ML-r2SCAN+rVV10 gives amorphous In53As47 oxide (remark: a learned potential made the glass) a mass density of 5.68 g/cm³.